Calculated results with some random noise added

Q: What does approximate HSE give for a Ga-on-Al substitution neighboring a Ti-on-Al substitution in sapphire (Al2O3)?
A: The pairing energy for (Ga_{Al}–Ti_{Al})^{-} from Ga_{Al}^{0} + Ti_{Al}^{-} (positive means attraction) is -0.13 eV.

Q: What does approximate HSE give for a Cl-on-O substitution neighboring a Ta-on-Zr substitution in monoclinic O2Zr in P2_1/c, #14?
A: The (4+/2+) charge transition level above the VBM is 0.32 eV.

Task: estimate the approximate HSE result for N on C's site next to Sc on Si's site in 4H-SiC in P63mc.
Answer: pairing energy for neutral pair from neutral constituents (positive means attraction) 4.48 eV

Task: estimate the approximate HSE result for a C-on-O substitution neighboring a C-on-O substitution in HfO2 in Pca2_1, #29 (remark: a level of C_O–C_O may be missing).
Answer: (2-/4-) charge transition level above the VBM 5.17 eV

Q: What does approximate HSE give for a C-on-Ga substitution neighboring a Li-on-Ga substitution in wurtzite GaN in P6_3mc, #186?
A: The (+/0) charge transition level above the VBM is 0.58 eV.

Task: estimate the approximate HSE result for a substitutional Ga impurity neighboring F in an interstitial position in diamond cubic Si.
Answer: pairing energy for (Ga_{Si}–F_{i})^{0} from Ga_{Si}^{-} + F_{i}^{+} (positive means attraction) 0.55 eV